Predictions of a model fitted to DFT for materials that may not exist:

[ML-r2SCAN] film of NiSi on AlGaAs₂(110): interface energy = 1.32 J m⁻²
[ML-r2SCAN] film of PdCu on Ge(001): interface energy = -0.34 J m⁻²
[ML-r2SCAN] film of AuIn₂ on AlN(000-1): interface energy = 1.95 J m⁻²
[ML-r2SCAN] film of ZrCr₂ on Ge(001): interface energy = -0.11 J m⁻²
[ML-r2SCAN] film of IrSn₂ on BP(001): interface energy = 1.16 J m⁻²
[ML-r2SCAN] film of Ti₃Cu₄ on AlSb(001): interface energy = 0.32 J m⁻²
[ML-r2SCAN] film of TiSe on GaAs(110): interface energy = 0.78 J m⁻²
[ML-r2SCAN] film of ScNi on InAs(001): interface energy = -0.53 J m⁻²
[ML-r2SCAN] Zr5Pb3 on H-terminated diamond(111): interface energy = -0.03 J m⁻²
[ML-r2SCAN] film of Ni₃Ge on GaP(110): interface energy = 0.88 J m⁻²
[ML-r2SCAN] film of MoNi₃ on GaN(10-10): interface energy = 2.01 J m⁻²
[ML-r2SCAN] film of YCu₂ on ZnO(0001): interface energy = -4.09 J m⁻²